Machine-learning estimates, not calculations

Formula; Symmetry; System; Functional; Result
zinc-blende SiGe; -; interstitial beryllium atom neighboring a vacancy on the germanium sublattice, an ordered alloy; ML-predicted HSE06; pair binding energy (> 0 is attractive) for V_{Ge}⁻¹ + Beᵢ⁰ ⇌ (V_{Ge}-Beᵢ)⁻¹ 2.37 eV
MgO; Fm3̄m, No. 225; yttrium incorporated on the magnesium sublattice neighboring boron incorporated on the magnesium sublattice; surrogate HSE06; pair binding energy (> 0 is attractive) for B_{Mg}⁻² + Y_{Mg}⁰ ⇌ (B_{Mg}-Y_{Mg})⁻² 1.84 eV
cubic BN; -; interstitial fluorine atom neighboring arsenic incorporated on the nitrogen sublattice; ML-predicted HSE06; pair binding energy (> 0 is attractive) for As_{N}⁺² + Fᵢ⁺¹ ⇌ (As_{N}-Fᵢ)⁺³ 1.69 eV
diamond cubic Si; -; potassium substitutional neighboring a boron substitutional; estimated HSE06; pair binding energy (> 0 is attractive) for B_{Si}⁻¹ + K_{Si}⁺² ⇌ (B_{Si}-K_{Si})⁺¹ 1.49 eV